Estimated by a model fitted to DFT

Formula & Symmetry & System & Theory & Remark & Result \\
\hline
wurtzite GaN & P63mc & C on Ga's site next to Hf on Ga's site & ML-estimated DFT-HSE06 & - & binding energy of the complex for (C_Ga–Hf_Ga) (q = +1) formed from C_Ga (q = +1) + Hf_Ga (q = +1) + e⁻ (isolated defects minus complex) 0.55 eV \\
cubic O3Y2 & - & defect pair of Y-site Mg and the O self-interstitial & ML-predicted DFT-HSE06 & shallow levels aren't counted & acceptor ionization energy (0/−) 1.39 eV \\